# Values estimated by a neural network

ML-r2SCAN with HSE06's shift gives amorphous Ti19.2Bi9.4Sc7.6O63.8 (remark: a learned potential made the glass; this method failed a lab check) a predicted Tauc gap of 3.8 eV.
ML-r2SCAN with HSE06's shift gives amorphous Hf19.2Mg6.2Si5.8Al5.1O63.8 (remark: a learned potential made the glass; this method failed a lab check) a predicted Tauc gap of 5.8 eV.
ML-r2SCAN with HSE06's shift gives amorphous Si66Na27Al7 oxide (remark: a learned potential made the glass; this method failed a lab check) a predicted Tauc gap of 6.2 eV.
ML-r2SCAN with HSE06's shift predicts that amorphous Si21.7Mg12.4Ti3.4O62.5 (remark: a learned potential made the glass; this method failed a lab check) has a predicted Tauc gap of 4.5 eV.
ML-r2SCAN with HSE06's shift predicts that amorphous Zr60Hf40 oxide (remark: a learned potential made the glass; this method failed a lab check) has a predicted Tauc gap of 5.1 eV.
ML-r2SCAN with HSE06's shift predicts that amorphous P16Te74Se10 (remark: a learned potential made the glass; this method failed a lab check) has a predicted Tauc gap of 0.5 eV.
ML-r2SCAN with HSE06's shift predicts that amorphous Ti22.7Si7.8Sc3.4O66.1 (remark: a learned potential made the glass; this method failed a lab check) has a predicted Tauc gap of 4.2 eV.
ML-r2SCAN with HSE06's shift predicts that amorphous Al30.5Hf5Zr1.9La1.2O61.4 (remark: a learned potential made the glass; this method failed a lab check) has a predicted Tauc gap of 5.9 eV.
ML-r2SCAN with HSE06's shift predicts that amorphous Mg26.8B18.6O54.6 (remark: a learned potential made the glass; this method failed a lab check) has a predicted Tauc gap of 5.9 eV.
ML-r2SCAN with HSE06's shift gives amorphous Ga55Al37Ca8 oxide (remark: a learned potential made the glass; this method failed a lab check) a predicted Tauc gap of 3.9 eV.
ML-r2SCAN with HSE06's shift gives amorphous Ga31.3Te4.3B3.5O60.9 (remark: a learned potential made the glass; this method failed a lab check) a predicted Tauc gap of 3.8 eV.
ML-r2SCAN with HSE06's shift predicts that amorphous Ti25.7Ge6Zr1.7O66.7 (remark: a learned potential made the glass; this method failed a lab check) has a predicted Tauc gap of 4.1 eV.
ML-r2SCAN with HSE06's shift predicts that amorphous GaGeSe (atomic ratio Ga:Ge:Se = 6:43:51) (remark: a learned potential made the glass; this method failed a lab check) has a predicted Tauc gap of 0.9 eV.
ML-r2SCAN with HSE06's shift predicts that amorphous B21.2Al18.8O60 (remark: a learned potential made the glass; this method failed a lab check) has a predicted Tauc gap of 6.8 eV.
ML-r2SCAN with HSE06's shift predicts that amorphous Sb37Ge7S56 (remark: a learned potential made the glass; this method failed a lab check) has a predicted Tauc gap of 1.5 eV.
ML-r2SCAN with HSE06's shift predicts that amorphous Ge19Se34Al47 (remark: a learned potential made the glass; this method failed a lab check) has a predicted Tauc gap of 1.6 eV.
ML-r2SCAN with HSE06's shift predicts that amorphous YSiTe (atomic ratio Y:Si:Te = 38:13:49) (remark: a learned potential made the glass; this method failed a lab check) has a predicted Tauc gap of 1.7 eV.
ML-r2SCAN with HSE06's shift gives amorphous Si22.3B10.1Ge9.7O15N42.8 (remark: a learned potential made the glass; this method failed a lab check) a predicted Tauc gap of 4.0 eV.
ML-r2SCAN with HSE06's shift gives amorphous B62Ta16Mg12Si10 oxide (remark: a learned potential made the glass; this method failed a lab check) a predicted Tauc gap of 5.4 eV.
ML-r2SCAN with HSE06's shift predicts that amorphous La18.8Mg8.6Ta6.3Bi5.5O60.8 (remark: a learned potential made the glass; this method failed a lab check) has a predicted Tauc gap of 4.1 eV.
ML-r2SCAN with HSE06's shift gives amorphous Ta47La33Zn20 oxide (remark: a learned potential made the glass; this method failed a lab check) a predicted Tauc gap of 4.9 eV.
ML-r2SCAN with HSE06's shift gives amorphous Te16.5Ge12Sc5.8O65.7 (remark: a learned potential made the glass; this method failed a lab check) a predicted Tauc gap of 4.0 eV.
ML-r2SCAN with HSE06's shift predicts that amorphous Al15.9Ti10.4Nb8.3O65.4 (remark: a learned potential made the glass; this method failed a lab check) has a predicted Tauc gap of 4.2 eV.
ML-r2SCAN with HSE06's shift predicts that CoNaIn glass (atomic ratio Co:Na:In = 58:29:13) (remark: a learned potential made the glass; this method failed a lab check) has a predicted Tauc gap of 2.1 eV.